Surrogate-model predictions

4H-SiC (space group P63mc), Pd on C's site next to Pd on C's site / surrogate HSE06 hybrid DFT / pairing energy for (Pd_C–Pd_C)[0] formed from Pd_C[0] + Pd_C[0] (energy cost of separating the pair) 1.18 eV